These calculated values have been blurred a little, so none is exact

formula & symmetry & system & functional & remark & result \\
\hline
α-Al2O3 & - & single Zn atom replacing Al adjacent to a vacant Al site & approximate HSE06 & Zn_Al–v_Al(-4) may not be converged; Zn_Al–v_Al can rearrange into a lower defect; v_Al can rearrange into a lower defect & complex binding energy, Zn_Al(-1) + v_Al(-3) → Zn_Al–v_Al(-4) -0.91 eV \\
4H-SiC & P63mc & first-neighbour pair formed by one Be atom in place of a host Si atom and a single O interstitial & approximate HSE06 & Be_Si–O_i can rearrange into a lower defect & binding energy for E_F pinned at the conduction band's bottom -0.74 eV \\